Output of a DFT surrogate for possibly hypothetical materials (not simulated directly):

When Zr0.57Sr0.25Hf0.18O0.768N0.654 glass is calculated with ML-r2SCAN+rVV10 (remark: a learned potential made the glass), the Young's modulus is 110 GPa.

When an Au3Cu contact on CdS (000-1) is calculated with ML-r²SCAN, the interface energy is 0.64 J/m².